| crystal | space group | system | functional | remark | result |
|---|---|---|---|---|---|
| P4_2/mnm CoGa3(100) on a F-43m ZnTe(110) substrate, coincidence cell 2 | - | - | ML-r2SCAN+rVV10 with HSE06 band edges | this method failed a lab check | n-SBH 1.23 eV |
| amorphous Fe73P27 | - | - | ML-r2SCAN | a learned potential made the glass | density 6.96 g/cm3 |
| rhombohedral nitric oxide (NO) | R3 | - | ML-r2SCAN | without LO-TO splitting | highest phonon wavenumber at q = 0 (without LO–TO splitting) 1952 cm-1 |
| RaHfS3 | Pm-3m | Li on Hf's site, in the growth that favours it most | ML-r2SCAN+rVV10 with HSE06 band edges | further charges may be stable | midgap formation energy 1.10 eV |
| 1L-MoSSe (S side down)/RhTe2 | - | - | ML-r2SCAN+rVV10 | - | W_ad (unrelaxed) 0.32 J m-2 |
| triclinic Sn2PtZn6 | P1 | - | ML-r2SCAN | - | G-modulus 26.2 GPa |
| Fm-3m K2SiF6(110) on top of Fm-3m RbBr(110) | - | - | ML-r2SCAN+rVV10 with HSE06 band edges | - | valence band step from RbBr to K2SiF6 -3.66 eV |
| 1L-BiOCl/Ti(0001) | - | - | ML-r2SCAN+rVV10 | - | W_ad (unrelaxed) 5.40 J m-2 |
| Cd5Al6O14 | Cmc21 | - | ML-r2SCAN | - | m_e* 0.37 m_e |
| tetragonal Y2CuO4 | P4/ncc | copper vacancy migration, ion charge: 2, path: the easiest | ML-r2SCAN on a learned potential's paths | - | diffusion energy barrier 1.42 eV |
| tetragonal Pr2YAl4Zn2Sb4 | P4/nmm | (102)-oriented surface | ML-r2SCAN+rVV10 | - | workfunction 3.91 eV |
| tetragonal BaMg2V2O8 | P4/mnc | - | ML-r2SCAN | - | bulk modulus 88 GPa |
| hexagonal LaMgIn | P-62m | In_Mg–Mg_In double antisite, charge: 0 | ML-r2SCAN | - | total energy change on exchanging the positions of two nearby atoms 0.77 eV |
| Fm-3m Ag(110) on a Fm-3m Na2Te(110) substrate | - | - | ML-r2SCAN+rVV10 with HSE06 band edges | this method failed a lab check | n-SBH 0.85 eV |
| monoclinic SnSrOF2 | C2/m | calculated at 300 K | ML-r2SCAN+rVV10 | - | lattice contribution to thermal conductivity in the isotopically pure limit 2.45 W/m-K |
| Co6ZnO | P4/mmm | (112) surface | ML-r2SCAN | - | workfunction 4.82 eV |
| trigonal PdHfF6 | P-31c | - | ML-r2SCAN | without LO-TO splitting | highest phonon wavenumber at q = 0 (without LO–TO splitting) 631 cm-1 |
| amorphous As16Ga6S45Te33 | - | - | an ML model of a learned potential | - | density 4.15 g/cm3 |
| monolayer WSSe (Se side down) on TaC(100) | - | - | ML-r2SCAN+rVV10 | - | W_ad (unrelaxed) 0.54 J m-2 |
| rhombohedral Ca3Pt2 | R-3 | (01-12)-oriented surface | ML-r2SCAN+rVV10 | - | surface formation energy 0.90 J m-2 |
| CaAl2Co4Si4Ni | P42/nnm | - | ML-PBEsol | - | bulk modulus 152 GPa |
| Zr2Ga contact on BeTe(001) | - | - | ML-r2SCAN | - | interfacial energy σ 0.20 J m-2 |
| KSrPtIrO6 | P21/m | - | ML-PBEsol | - | G-modulus 31.0 GPa |
| Cu4SnP10 | R3m | interstitial H | ML-r2SCAN with HSE06 band edges | further charges may be stable | (+/0) thermodynamic transition level above the valence band edge 0.95 eV |